Estimated by a model fitted to DFT

Task: estimate the surrogate HSE06 result for the K_Hf substitutional defect and substitutional Al on the Hf site side by side in polar orthorhombic HfO2.
Answer: neutral-state association energy 1.86 eV

Q: What does surrogate HSE06 give for Pd in place of one C atom beside Al substituting for C in 4H-SiC in P63mc?
A: The complex binding energy, Al_C(+1) + Pd_C(+1) → Al_C–Pd_C(+2) is 1.07 eV.